Surrogate-model predictions

Crystal; Space group; System; Functional; Remark; Result
ZB InP; -; potassium-lanthanum pair (K_In–La_In); ML-predicted DFT-HSE06; shallow levels aren't counted; (1+/0) charge transition level above the VBM 0 eV
alpha-Al2O3; R-3c; Ti on Al's site next to interstitial Cu; ML-DFT-HSE06; shallow levels aren't counted; (3+/2+) charge transition level above the VBM 2.1 eV
cubic diamond (C); -; beryllium-nickel pair (Be_C–Ni_i); estimated DFT-HSE06; shallow levels aren't counted; (1+/0) charge transition level above the VBM 0.89 eV
4H-SiC; P63mc; Be on C's site next to Ga on Si's site; ML-DFT-HSE06; shallow levels aren't counted; (2-/3-) charge transition level above the VBM 2.77 eV
cubic Y2O3; Ia-3; In on Y's site next to a vacancy of Y; estimated DFT-HSE06; shallow levels aren't counted; (0/3-) charge transition level above the VBM 1.89 eV
monoclinic ZrO2; P21/c; tellurium-vacancy pair (Te_O–V_O); surrogate DFT-HSE06; shallow levels aren't counted; (1+/0) charge transition level above the VBM 4.26 eV
wurtzite AlN; -; iron-carbon pair (Fe_Al–C_i); surrogate DFT-HSE06; shallow levels aren't counted; (4+/3+) charge transition level above the VBM 0.52 eV
β-Ga2O3; -; tantalum-hydrogen pair (Ta_Ga–H_i); surrogate DFT-HSE06; shallow levels aren't counted; (2+/1+) charge transition level above the VBM 3.34 eV
rutile GeO2; P42/mnm; arsenic-manganese pair (As_Ge–Mn_Ge); estimated DFT-HSE06; shallow levels aren't counted; (1+/0) charge transition level above the VBM 1.99 eV
molybdenite (MoS2); P63/mmc; oxygen-silicon pair (O_S–Si_Mo); ML-estimated DFT-HSE06; shallow levels aren't counted; (1-/2-) charge transition level above the VBM 0.81 eV
m-HfO2; -; arsenic-titanium pair (As_O–Ti_Hf); ML-estimated DFT-HSE06; shallow levels aren't counted; (2-/3-) charge transition level above the VBM 5.67 eV
rutile TiO2; P42/mnm; carbon-fluorine pair (C_Ti–F_O); ML-estimated DFT-HSE06; shallow levels aren't counted; (3+/2+) charge transition level above the VBM 0.35 eV